Estimates, from a fitted model

Table. ML-estimated volume per atom [Å³].
Fe0.52Cr1.48O3: 9.9
Na2Cu4Se3: 18.6
Na2MnH9: 9.7
Gd2ScB2Cl3O15: 13.5
DyFe2B2: 11.8
B3H12I9N4: 21
LiSm2GdP4O15: 12.4
CuAl2Si1.92Ge0.08O7F2: 11.0